Estimates, from a fitted model

Columns: ML-estimated ionisation energy [electron volts]; ML-estimated bulk modulus [gigapascals]; ML-estimated band gap [eV]
K3W2Cl15, 7.96, 12.3, 2.44
P6/mmm Cs0.18Li2.82N, 3.17, 40.5, 1.98
Pna21 CuI2, 5.89, 17.9, 1.63
V3ZnNiO7, 5.78, 172, 1.13
C3Sn3N4Cl10H22, 6.82, 12.3, 3.64
LaAsSe, 4.71, 75, 0.77
CdHg(OCN)4, 7.68, 24.1, 4.00
Rb3HgCl5, 7.06, 14.1, 4.08
Pm-3m Cl3RbSn, 6.21, 21.9, 2.83
CH6NGeBr3, 6.24, 10.8, 2.85
Na2SiAs2, 3.83, 29.6, 1.56
TeSeSBr2O2, 6.61, 15.2, 2.34
RbMgP, 3.48, 30.1, 1.83
CdSe6C6Hg3Br2N6, 6.69, 13.9, 3.12
BaTeCoF, 3.87, 51, 0.98
Y0.12In1.88Si2O7, 8.53, 171, 5.18
Rb2NaSbF6, 6.76, 29.9, 5.02
KHgAu3C6N6, 7.12, 17.0, 3.55
CuSnO3, 7.27, 90, 2.73
Sn2.4048Si1.6032P2.92, 5.04, 57, 0.79
CaSn0.94Cu0.06O3, 6.84, 168, 4.05
CoO3Sn, 6.18, 178, 2.31
CH6NTiI3, 5.52, 12.1, 1.22
Ag3PbS3, 5.23, 31.9, 1.51
F-43m In0.6Al0.4Sb, 4.87, 52, 0.90
Cu2PtC4Br2N4, 6.46, 18.1, 2.41
MgSr(SeCP)4, 6.28, 22.4, 2.76
Fe2Si2O7, 7.71, 125, 2.75
InSb0.99N0.01, 4.87, 47.5, 0.13